| Crystal | Symmetry | Method | ε∞ (r2SCAN) |
|---|---|---|---|
| KLiBa2Ge4Te | P-42m | ML-r2SCAN | 7.86 |